Machine-learning estimates, not calculations

Q: What does estimated r²SCAN+rVV10 give for LaCrO₃(100) covered by YMg(100) (remark: this method failed a lab check: work of separation)?
A: The ideal work of separation (W_sep) is 3.05 J/m^2.

Task: estimate the estimated r²SCAN+rVV10 result for LiZnP(110) covered by YB₆(110) (remark: this method failed a lab check: work of separation).
Answer: ideal work of separation (W_sep) 1.7 J/m^2

Q: What does estimated r²SCAN+rVV10 give for TaAs(001) covered by NbGe₂(10-10)?
A: The ideal work of separation (W_sep) is 4.03 J/m^2.

Task: estimate the estimated r²SCAN+rVV10 result for P4/nmm Ta2Se(001) on Pnma NiSi(001).
Answer: ideal work of separation (W_sep) 0.93 J/m^2

Task: estimate the estimated r²SCAN+rVV10 result for P42/mnm RuO2(110) on Pnma Ni2Ge(001).
Answer: ideal work of separation (W_sep) 2.4 J/m^2

Task: estimate the estimated r²SCAN+rVV10 result for LaCu₂(10-11) covered by WC(11-20).
Answer: ideal work of separation (W_sep) 3.33 J/m^2

Task: estimate the estimated r²SCAN+rVV10 result for Ti₅Se₄(100) covered by ZrTe₃(001).
Answer: ideal work of separation (W_sep) 0.4 J/m^2

Q: What does estimated r²SCAN+rVV10 give for Sr₂Ru₃O₁₀(10-1) covered by PaIr₃(100)?
A: The ideal work of separation (W_sep) is 4.57 J/m^2.

Q: What does estimated r²SCAN+rVV10 give for I41md NbP(103) on Pm-3m PrHg(110)?
A: The ideal work of separation (W_sep) is 2.14 J/m^2.

Task: estimate the estimated r²SCAN+rVV10 result for Mo(100) covered by LaMg₂(111).
Answer: ideal work of separation (W_sep) 3.05 J/m^2

Q: What does estimated r²SCAN+rVV10 give for I4/mcm TiSb2(101) on I4/mmm Y2BiO2(103)?
A: The ideal work of separation (W_sep) is 1.03 J/m^2.

Q: What does estimated r²SCAN+rVV10 give for RbI(100) covered by Ca₃Ti₂O₇(100)?
A: The ideal work of separation (W_sep) is 0.36 J/m^2.

Task: estimate the estimated r²SCAN+rVV10 result for Li(110) on HfO2(111) (baddeleyite structure) (remark: this method failed a lab check: a work of adhesion's change between two substrates).
Answer: separation work 1.24 J/m^2

Task: estimate the estimated r²SCAN+rVV10 result for Pm-3m PaIr3(110) on Pm-3m ScPt3(100).
Answer: ideal work of separation (W_sep) 4.34 J/m^2

Task: estimate the estimated r²SCAN+rVV10 result for Co₂MnGa(110) covered by Ag₂F(10-10).
Answer: ideal work of separation (W_sep) 2.1 J/m^2

Q: What does estimated r²SCAN+rVV10 give for PrHg(110) covered by TiW(110) [bcc (110)]?
A: The ideal work of separation (W_sep) is 2.57 J/m^2.

Q: What does estimated r²SCAN+rVV10 give for Pnma IrGe(101) on I4/m Ga2Te5(100) (remark: this method failed a lab check: work of separation)?
A: The ideal work of separation (W_sep) is 1.06 J/m^2.

Q: What does estimated r²SCAN+rVV10 give for C2/c Pd5B2(100) on Pbcn V2C(110)?
A: The ideal work of separation (W_sep) is 4.48 J/m^2.

Q: What does estimated r²SCAN+rVV10 give for HgIn(01-12) covered by MnPt(101)?
A: The ideal work of separation (W_sep) is 2.06 J/m^2.

Task: estimate the estimated r²SCAN+rVV10 result for Fm-3m CaTe(100) on Pm-3m RbCaF3(100).
Answer: ideal work of separation (W_sep) 0.76 J/m^2

Q: What does estimated r²SCAN+rVV10 give for GeS(001) covered by NiAl(111) (remark: this method failed a lab check: work of separation)?
A: The ideal work of separation (W_sep) is 1.67 J/m^2.

Q: What does estimated r²SCAN+rVV10 give for SrH₂(100) covered by VRh₃(100) (remark: this method failed a lab check: work of separation)?
A: The ideal work of separation (W_sep) is 2.16 J/m^2.

Task: estimate the estimated r²SCAN+rVV10 result for KHoS₂(0001) covered by CaSe(100).
Answer: ideal work of separation (W_sep) 0.21 J/m^2

Task: estimate the estimated r²SCAN+rVV10 result for an Ir(111)/TaC(110) stack (remark: this method has passed no lab check, and failed one on pairs that react).
Answer: separation work 5.15 J/m^2

Task: estimate the estimated r²SCAN+rVV10 result for CsCl(100) covered by orthorhombic perovskite BaTiO₃(100).
Answer: ideal work of separation (W_sep) 0.59 J/m^2

Task: estimate the estimated r²SCAN+rVV10 result for P63/mcm Zr5Si3(10-10) on P6/mmm ZrB2(0001).
Answer: ideal work of separation (W_sep) 5.14 J/m^2

Q: What does estimated r²SCAN+rVV10 give for TaN(11-20) [P-62m] covered by LaRh₂(111)?
A: The ideal work of separation (W_sep) is 2.76 J/m^2.

Q: What does estimated r²SCAN+rVV10 give for UO₂F₂(0001) covered by MgF₂(110)?
A: The ideal work of separation (W_sep) is 0.29 J/m^2.

Task: estimate the estimated r²SCAN+rVV10 result for TiAl₃(001) covered by WSi₂(110).
Answer: ideal work of separation (W_sep) 4.06 J/m^2

Q: What does estimated r²SCAN+rVV10 give for an Al₃Sc(111)/NiSi(210) stack (remark: this method has passed no lab check, and failed one on pairs that react)?
A: The separation work is 2.65 J/m^2.

Q: What does estimated r²SCAN+rVV10 give for ZnF₂(100) covered by MgCu₂(100) (remark: this method failed a lab check: work of separation)?
A: The ideal work of separation (W_sep) is 1.98 J/m^2.

Q: What does estimated r²SCAN+rVV10 give for AlP(111)B covered by SnSb₂Te₄(0001)?
A: The ideal work of separation (W_sep) is 0.52 J/m^2.